Approximate values: calculated results with some random noise added.

The transition level above valence band (-2/-4) for C on Al's site next to a vacancy of O in alpha-Al2O3 (R-3c) (remark: C_Al–v_O(-2) can rearrange into a lower defect; C_Al–v_O(-4) can rearrange into a lower defect; C_Al–v_O(-4) may not be converged; C_Al–v_O can rearrange into a lower defect; the host may rearrange around C_Al–v_O(-4)), according to approximate r²SCAN, is 6.5 eV.
When cubic Tl2PtCl6 (111) on top of cubic C (111) is treated with approximate r²SCAN+rVV10 with HSE06 band edges, the conduction offset (film less substrate) is about -2.65 eV.
Estimated migration barrier (along [0 1 0]) for Cl migration by the interstitial mechanism in Ga2O3 (C2/m, β-phase, charge +1) (approximate HSE): 0.34 eV.
In the case of the Ge/Si(111) heterojunction with F incorporated interstitially at the interface (impurity sheet density 1.95×10¹⁴ cm⁻²) (remark: another sort of site lies lower), the energy relative to the main interface site (in place of Ge, in the first atomic layer of Ge) from approximate HSE is -0.28 eV.
We consider the vacancy-H pair (V_Ge–H_i) in rutile germanium(IV) oxide (P42/mnm) (remark: v_Ge–H_i can rearrange into a lower defect), for which the approximate HSE metastable transition level above valence band (-1/-2) is about 1.53 eV.
If you need the top of the highest hop in which the guest moves for the Al–vacancy pair moving on the Ga sublattice in zinc blende gallium(III) antimonide (3- charge state), approximate r²SCAN gives 2.04 eV.
With the approximate r²SCAN (VASP, unrelaxed, k points: 4, spin orbit: False) functional, the segregation energy from the bulk for the a-Ti0.33(Si,Ge)0.67/Si0.5Ge0.5 interface with Sb replacing Ge at site 1 of the amorphous film (1 Ti and 4 Ge neighbours, sample 2) works out to -1.2 eV.
Going by approximate r²SCAN (VASP, relaxed, force limit: 0.01), the shift of the electron barrier for P in a void of the film (site 1, with 1 Ti, 2 Ge and 4 Si as neighbours) at a contact of amorphous Ti0.50(Si,Ge)0.50 on Si0.5Ge0.5, sample 14 should be 0.15 eV.
Approximate r²SCAN | Si migration by the vacancy mechanism in Ru (P63/mmc, hcp, on Ru's site, paired with a vacancy of Ru) | vacancy formation energy | 2.9 eV
Question: For a Σ11(113) Rh GB with P inserted interstitially at position 1, what is the segregation energy per defect in approximate r²SCAN (Ansatz, on a learned potential's structure, coarse mesh)? Answer: -0.69 eV.
Question: For In in place of Ge or Si at the interface of Si on Si0.75Ge0.25(001) (1.66×10¹⁴ per cm²) (remark: the alloy is an ordered stand-in), what is the energy relative to the main interface site (in place of Si, in the interior of Si0.75Ge0.25) in approximate HSE? Answer: about 0.0 eV.
Approximate HSE predicts the segregation energy (from the interior of In0.5Ga0.5P) for silicon incorporated on aluminum, gallium or indium sites at the interface between In0.5Al0.5P and the In0.5Ga0.5P(001) substrate (impurity sheet density 1.55×10¹⁴ cm⁻²) to be about 0.02 eV.
